Q: What does ML-r²SCAN give for nickel-titanium-boron-phosphorus metallic glass (68 at.% Ni, 9 at.% Ti, 13 at.% B and 10 at.% P) (remark: a learned potential made the glass; the modulus is about 15% above a fully relaxed glass's)?
A: The E-modulus is 135 GPa.

Task: estimate the ML-r2SCAN+rVV10 result for amorphous Sr64B29Zn7 oxide (remark: a learned potential made the glass).
Answer: E-modulus 54 GPa

Task: estimate the ML-r2SCAN+rVV10 result for amorphous Cu63Hf37 oxide (remark: a learned potential made the glass).
Answer: E-modulus 103 GPa

Task: estimate the ML-r2SCAN+rVV10 result for a-P20.9Al10.8O68.4 (remark: a learned potential made the glass).
Answer: E-modulus 61 GPa

Q: What does ML-r2SCAN+rVV10 give for amorphous tin-silicon-tellurium-selenium (6 at.% Sn, 38 at.% Si, 52 at.% Te and 4 at.% Se) (remark: a learned potential made the glass)?
A: The E-modulus is 22.3 GPa.

Q: What does ML-r2SCAN+rVV10 give for a-Ge27.7Mg5Al2.8O64.5 (remark: a learned potential made the glass)?
A: The E-modulus is 64 GPa.

Q: What does ML-r2SCAN+rVV10 give for amorphous germanium-antimony-tellurium (12 at.% Ge, 8 at.% Sb and 80 at.% Te) (remark: a learned potential made the glass)?
A: The E-modulus is 19.8 GPa.

Task: estimate the ML-r2SCAN+rVV10 result for amorphous Ni94H6 at 2.259 g/cm³ (remark: a learned potential made the glass).
Answer: E-modulus 149 GPa

Q: What does ML-r2SCAN+rVV10 give for a-In19.8Ge11Sn5.9O63.4 (remark: a learned potential made the glass)?
A: The E-modulus is 101 GPa.

Task: estimate the ML-r2SCAN+rVV10 result for a-Al23.9Mg8.6Sc5.8Si2.9O58.8 (remark: a learned potential made the glass).
Answer: E-modulus 133 GPa

Task: estimate the ML-r2SCAN+rVV10 result for glassy Zr–Ti–O (18 at.% Zr, 15.3 at.% Ti and 66.7 at.% O) (remark: a learned potential made the glass).
Answer: E-modulus 133 GPa

Q: What does ML-r2SCAN+rVV10 give for amorphous Si95Pb5 oxide (remark: a learned potential made the glass)?
A: The E-modulus is 63 GPa.

Task: estimate the ML-r2SCAN+rVV10 result for amorphous Cr41In22Pt21Hf16 oxide (remark: a learned potential made the glass).
Answer: E-modulus 75 GPa

Task: estimate the ML-r2SCAN+rVV10 result for a-B24.7Ba13.4Si3.8O58.1 (remark: a learned potential made the glass).
Answer: E-modulus 43.2 GPa

Q: What does ML-r2SCAN+rVV10 give for a-Ti15.6Si11.1Al6.9B1O65.3 (remark: a learned potential made the glass)?
A: The E-modulus is 90 GPa.

Q: What does ML-r2SCAN+rVV10 give for amorphous Si80Nb15Ni5 oxynitride with 43% N (remark: a learned potential made the glass)?
A: The E-modulus is 134 GPa.

Q: What does ML-r2SCAN+rVV10 give for a-La29.4Nb6Si1.9O62.8 (remark: a learned potential made the glass)?
A: The E-modulus is 80 GPa.

Q: What does ML-r²SCAN give for amorphous Fe67B10Zr23 (remark: a learned potential made the glass; the modulus is about 15% above a fully relaxed glass's)?
A: The E-modulus is 120 GPa.

Q: What does ML-r2SCAN+rVV10 give for amorphous gallium-tellurium-selenium (8 at.% Ga, 66 at.% Te and 26 at.% Se) (remark: a learned potential made the glass)?
A: The E-modulus is 19.6 GPa.

Task: estimate the ML-r2SCAN+rVV10 result for amorphous Y36Sb27Te37 (remark: a learned potential made the glass).
Answer: E-modulus 43.0 GPa

Q: What does ML-r2SCAN+rVV10 give for amorphous Al11Si6Te72S11 (remark: a learned potential made the glass)?
A: The E-modulus is 20.1 GPa.

Q: What does ML-r2SCAN+rVV10 give for amorphous Ag66Hf21In13 oxide (remark: a learned potential made the glass)?
A: The E-modulus is 77 GPa.

Task: estimate the ML-r2SCAN+rVV10 result for a-B32.2Sr6.6In2.5O58.7 (remark: a learned potential made the glass).
Answer: E-modulus 49.3 GPa

Task: estimate the ML-r2SCAN+rVV10 result for a-Hf16Ca10.4Si8.6Sc2.2O62.8 (remark: a learned potential made the glass).
Answer: E-modulus 101 GPa